These calculated values have been blurred a little, so none is exact.

At the approximate hybrid DFT (HSE06) level, the binding energy (positive if they attract) (Fermi level at mid-gap) for an Al_Ge-P_Ge pair in diamond-cubic Ge is about -0.01 eV.
With approximate DFT (r2SCAN), the binding energy (positive if they attract) (Mg_Hf(-2) + Ti_Hf(0) → Mg_Hf–Ti_Hf(-2)) for a Mg_Hf-Ti_Hf pair in HfO₂ (Pca2₁) is about 0.2 eV.
Approximate hybrid DFT (HSE06) binding energy (positive if they attract) (Fermi level at the host's own trapped hole's level) for a Be_Ga-In_Ga pair in monoclinic Ga₂O₃: about -0.29 eV.
When a Be_Al-O_As pair in zinc blende AlAs (F-43m) is treated with approximate hybrid DFT (HSE06), the binding energy (positive if they attract) (Fermi level at the valence band's top) is about 1.0 eV.
In the case of a Nb_Zr-Oᵢ pair in baddeleyite (O₂Zr), the binding energy (positive if they attract) (Fermi level at the host's own trapped hole's level) from approximate hybrid DFT (HSE06) is about -1.1 eV.
Within approximate hybrid DFT (HSE06), the binding energy (positive if they attract) (Fermi level at mid-gap) for N on Si's site next to interstitial C in diamond cubic Si (Fd-3m) comes to about 3.06 eV.
Density functional theory with approximate hybrid DFT (HSE06) puts the binding energy (positive if they attract) (Zn_Cu(0) + Zn_Cu(0) → Zn_Cu–Zn_Cu(0)) for a Zn_Cu-Zn_Cu pair in cuprite Cu₂O at 0.91 eV.
In the approximate PBE0 description of a Li_Zn-Va_Ga pair in GaInO₄Zn (P2/m, atomically ordered alloy) (remark: Li_Zn–v_Ga(-3) can rearrange into a lower defect; Li_Zn–v_Ga can rearrange into a lower defect; v_Ga(-2) can rearrange into a lower defect; v_Ga can rearrange into a lower defect), the binding energy (positive if they attract) (Li_Zn(-1) + v_Ga(-2) → Li_Zn–v_Ga(-3)) is about -0.1 eV.
The binding energy (positive if they attract) (Al_Si(-1) + B_Si(-1) → Al_Si–B_Si(-2)) for Al on Si's site next to B on Si's site in beta-Si3N4 (P63/m), according to approximate hybrid DFT (HSE06), is about -0.69 eV.
